Estimates for ideal, clean interfaces

Crystal; Functional; Work of separation per unit area [J/m^2]
tetragonal HfSiS(001) on a hexagonal PdTe(0001) substrate; ML-r2SCAN+rVV10; 1
Pm-3m Fe4N(100) on C2/m NbTe2(20-1); ML-r2SCAN+rVV10; 1.8